Estimates, from a fitted model

For each compound: ML-estimated melting temperature [K]; ML-estimated thermal conductivity [W/(cm K)]; ML-estimated Debye temperature Θ_D [kelvin]; ML-estimated volume per atom [Å³ per atom]
IrI4: 710 0.013 115 35
Mg2Eu4CCl6O5: 1300 0.019 274 18.3
Cr0.56V0.44O2: 1800 0.075 558 11.3
Zn11Pr: 1100 0.29 357 16.2
YCs2Br5: 1000 0.0054 126 39
Ge0.8Sn0.2: 810 0.079 309 25
CoGaDy: 1400 0.069 299 18.0
MgK2Ge5O12: 1400 0.025 445 13.4
EuPdCdS4 (Ama2): 1300 0.017 226 22
NiIn2: 1000 1.0 268 18.9
CeCs8O6: 1000 0.0076 147 28
Cu1.63Bi0.37O: 1200 0.015 188 14.5
Cu3Bi: 940 0.40 221 15.8
AgInCdS3: 1200 0.011 202 24
Cd2SiTe2Se2: 1100 0.008 176 29
CuSnO3: 1700 0.072 393 11.8
AuHgI2Br3: 460 0.0039 96.3 34
CoYNa3CsCl9: 810 0.0078 217 26
Sm2Ga: 1300 0.041 221 27
Tl4Nd3In3O11: 1500 0.018 267 16.6
PrAs5: 1200 0.018 250 24
IF3: 350 0.011 174 17.3
Si5W6: 2400 0.14 467 14.0
Mo3Ca2 (Im-3m): 1500 0.27 285 22